Surrogate-model predictions

With ML-r2SCAN+rVV10, we obtain for the Zn(0001)/Al2O3(01−12) (corundum type) interface (remark: this method failed a lab check: a work of adhesion's change between two substrates) a work of interfacial separation per unit area of 0.68 J/m^2.